ML-r2SCAN meta-GGA predicts that CaCo12B4Ru2 (R-3m) has a sunlight absorbed by an opaque piece of 37.2 %.
ML-HSE06 hybrid DFT predicts that Al on Be's site in HgBeSe2 (I-42d) (remark: further charges may be stable) has a transition level below conduction band (+1/0) of 0.00 eV.
ML-r2SCAN meta-GGA predicts that Y10In3Sn3 intermetallic (P-62m) has a predicted band gap with spin-orbit coupling of 0.00 eV.
ML-r²SCAN+U predicts that Sr2FeMoO6 (strontium ferromolybdate) (P1) has a highest phonon frequency of 792 cm-1.
ML-r²SCAN+rVV10 predicts that AsSbS3 (P-31m) has a density of 4.04 g/cm³.
ML-r²SCAN+U+rVV10 shifted to the HSE06 gap predicts that Mo3VLi3K7Br21 (P-1) has a refractive index at long wavelengths of 1.88.
ML-r²SCAN and HSE06 gives CuBa2Ge2O7 (P-42_1m) an electronic polarisability of 19.4 Å³ per formula unit.
ML-r2SCAN meta-GGA gives NaYO2 (sodium yttrium oxide) (P2_1/c) a vibrational free energy (100 K) of 52.0 meV/atom.
ML-r²SCAN+rVV10 gives CuAu(101) on BN(110) (zinc blende structure) (remark: this method failed a lab check) a work of adhesion (at most twice the metal's surface energy) of 0.90 J/m².
ML-r2SCAN meta-GGA gives Rh2Ge3 (C2/m) a Poisson ratio of 0.311.
ML-r2SCAN meta-GGA predicts that Mg5PdAg4 intermetallic (Cc) has a least unscreened plasma energy over polarisations of 7.28 eV.
ML-r2SCAN meta-GGA predicts that SrTm8 intermetallic (I4/mmm) has a resistivity times mean free path along best axis of 19.9 ×10⁻¹⁶ Ω m².
ML-r²SCAN+rVV10 and r²SCAN gives ordered GaSb0.75As0.25 (P-43m) a largest clamped film e31f of 0.261 C/m².
ML-r²SCAN+rVV10 gives Ti2Si2C3O10 (P-3m1) a distance to the next conduction band of 0.03 eV.
ML-r²SCAN+rVV10 predicts that a-H17Y83 (ρ = 3.455 g/cm³) (remark: a learned potential made the glass; the potential biases the coordination) has a mean coordination of 7.8.
ML-r²SCAN shifted to the HSE06 gap predicts that the copper barium zinc oxide CuBa14ZnO16 (Pmmm) has a birefringence at 589 nm of 0.058.